Machine-learning estimates, not calculations

ML-predicted r2SCAN+rVV10 predicts that P63/mmc MoS2(0001) on F-43m GaSb(111)B has an interfacial work of separation of 0.24 J/m2.